ML estimates

[ML-r²SCAN+rVV10] Ti₅Si₄(001) (P4₁2₁2) deposited on Ag₃PSe₄(110) (Pmn2₁) (remark: this method failed a lab check): work per unit area to separate the interface into two free surfaces = 2.39 J m-2
[ML-r²SCAN+rVV10] Ni₃Si(100) (Pm-3m) deposited on Ca₂GeO₄(100) (Pnma) (remark: this method failed a lab check): work per unit area to separate the interface into two free surfaces = 1.18 J m-2
[ML-r²SCAN+rVV10] Na(100) (Im-3m) deposited on GeS₂(001) (P2₁/c) (remark: this method failed a lab check): work per unit area to separate the interface into two free surfaces = 1.12 J m-2
[ML-r²SCAN+rVV10] CaTiO₃(100) (Pnma) deposited on SnS₂(0001) (P-3m1) (remark: this method failed a lab check): work per unit area to separate the interface into two free surfaces = 0.31 J m-2
[ML-r²SCAN+rVV10] TaTe₄(100) (P4/mcc) deposited on TaN(10-10) (P-62m) (remark: this method failed a lab check): work per unit area to separate the interface into two free surfaces = 1.77 J m-2
[ML-r²SCAN+rVV10] TbHg(100) (Pm-3m) deposited on PtSe₂(0001) (P-3m1) (remark: this method failed a lab check): work per unit area to separate the interface into two free surfaces = 2.70 J m-2
[ML-r²SCAN+rVV10] Pt(110) (Fm-3m) deposited on Al₅C₃N(0001) (P6₃/mmc) (remark: this method failed a lab check): work per unit area to separate the interface into two free surfaces = 2.37 J m-2
[ML-r²SCAN+rVV10] LiI(100) (Fm-3m) deposited on Zr₃Al₃C₅(0001) (P6₃/mmc) (remark: this method failed a lab check): work per unit area to separate the interface into two free surfaces = 0.78 J m-2
[ML-r²SCAN+rVV10] Pnma IrGe(011) on Imma Zn2SnO4(101) [spinel (111)] (remark: this method failed a lab check): work per unit area to separate the interface into two free surfaces = 1.81 J m-2
[ML-r²SCAN+rVV10] P4/mbm Mo3B2(100) on P-3m1 Ta2C(01-11) (remark: this method failed a lab check): work per unit area to separate the interface into two free surfaces = 4.86 J m-2
[ML-r²SCAN+rVV10] PtCoO₂(0001) (R-3m) deposited on TaC(100) (Fm-3m) (remark: this method failed a lab check): work per unit area to separate the interface into two free surfaces = 4.81 J m-2
[ML-r²SCAN+rVV10] Na₂Te(111) (Fm-3m) deposited on SrSi₆N₈(100) (Imm2) (remark: this method failed a lab check): work per unit area to separate the interface into two free surfaces = 0.79 J m-2